ML estimates for known or invented materials (not calculations).

With ML-r²SCAN, we obtain for a Sc3CoC4/SiGe(100) Schottky contact an interface energy of 0.23 J/m².